Output of a DFT surrogate for possibly hypothetical materials (not simulated directly)

Mg₂ZnFeNi₂ [Imma] was studied in ML-DFT-r2SCAN, where its visible transmittance T_vis at a film thickness of 10 nm equals 24.9 %.

Within ML-DFT-r2SCAN, Ti2CoZn [P4/mmm] is found to have a visible transmittance T_vis at a film thickness of 10 nm of 22.5 %.

Y₃BiAs₂ [P-3m1] was studied in ML-r²SCAN+rVV10, where its visible transmittance T_vis at a film thickness of 10 nm equals 38.6 %.

HfVMoIr [I4/mmm] was studied in ML-DFT-r2SCAN, where its visible transmittance T_vis at a film thickness of 10 nm equals 12.0 %.